Within ML-r2SCAN, ScNb3O9 (C2/c) (temperature: 300) is found to have an average lattice thermal conductivity κL at 300 K without isotope scattering (Boltzmann transport equation, r2SCAN) of 2.04 W m-1 K-1.
a Ge/In0.3125Al0.6875As0.5Sb0.5 heterostructure, (110) orientation, at the in-plane lattice constant of GaAs was studied in ML-HSE06 + SOC (remark: this method failed a lab check), where its conduction-band edge of the second layer above that of the first layer equals -0.13 eV.
Fm-3m ScN(100) on P4/nmm CaHBr(001) was studied in ML-r2SCAN+rVV10 (remark: this method failed a lab check), where its work of separation equals 0.31 J m-2.
A dilute Ag dopant in manganese (I-43m) was studied in ML-r2SCAN, where its dissolution energy from the elemental solute equals 0.33 eV.
Ti4NbN5 (I4/mmm) was studied in ML-r2SCAN, where its G equals 189 GPa.
a-As22Te54Se24 was studied in ML-r2SCAN (remark: a learned potential made the glass), where its total dielectric constant (electronic + ionic) equals 24.4.
Within an ML model of a dielectric-dependent hybrid + SOC, a CaZr0.75Ti0.25O3/LaAl0.5Y0.5O3 heterostructure, (001) orientation, at the in-plane lattice constant of KNbO3 (remark: this method failed a lab check) is found to have a valence-band edge of the first layer above that of the second layer of -0.25 eV.
The (023) face of Ca2In3 (Cmcm) was studied in ML-r2SCAN, where its Ead of F using r²SCAN equals -2.59 eV.
a FeSe2(101) [Pnnm]/NiSi(011) [Pnma] junction, lattice match 3 was studied in ML-r2SCAN+rVV10 (remark: this method failed a lab check), where its work of separation equals 1.62 J m-2.
The (111) surface of Sr3W2O9 (C2) (from the bulk band edges) was studied in ML-HSE06, where its valence band maximum below the vacuum level equals 7.34 eV.
RbTlZnF4 (I4mm) was studied in ML-r2SCAN, where its hole effective mass equals 1.77 mₑ.
Y4Ti2V8Fe10Ag (P4/mmm) was studied in ML-r2SCAN, where its predicted bandgap energy equals 0.00 eV.
Within ML-r2SCAN, SrP2C3N8 (P3) is found to have an electronic part of the relative permittivity (εel) of 3.19.
Within ML-r2SCAN+rVV10, the (10-12) face of PrCuBi (P63/mmc) is found to have a workfunction of 3.49 eV.
The (102) face of RhZn2 (I4/mmm) was studied in ML-r2SCAN, where its workfunction equals 4.48 eV.
Within ML-r2SCAN, Rb6Ge2Te7 (P21/c) is found to have a static relative permittivity of 8.2.
Within ML-r2SCAN, the (0001) face of Zr2PS2 (R-3m) is found to have a workfunction of 5.59 eV.
Within ML-r2SCAN with HSE06's shift, a-(SiO2)0.648(B2O3)0.099(ZrO2)0.198(ZnO)0.055 (remark: a learned potential made the glass; this method failed a lab check) is found to have a predicted Tauc gap of 5.97 eV.
Within ML-r2SCAN+rVV10 with HSE06 band edges, CuGaTe2(110) [I-42d] on top of BN(110) [F-43m] is found to have a valence-band edge of the film above that of the substrate of 2.63 eV.
Within ML-r2SCAN+rVV10, a-(HfO2)0.47(GeO2)0.29(ZrO2)0.12(PbO)0.12 (remark: a learned potential made the glass) is found to have a volumetric mass density of 7.29 g/cm3.
Cu(110)/monolayer PtS2 was studied in ML-r2SCAN+rVV10 with HSE06 band edges (remark: this method failed a lab check), where its Ec − EF at the interface equals 0.99 eV.
Within ML-HSE06 + SOC, AlSb/In0.0625Al0.9375Sb on GaSb(110) (remark: this method failed a lab check) is found to have a conduction-band edge of the second layer above that of the first layer of -0.02 eV.
Within ML-r2SCAN, neutral V_Ce in CePt2Ga2 (P4/nmm) (Ce-rich) is found to have an energy of formation of 4.12 eV.
Within ML-r2SCAN with HSE06 band edges, LaGa2 on Si(110), with segregated In (remark: this method failed a lab check) is found to have an Ec − EF at the interface of 0.48 eV.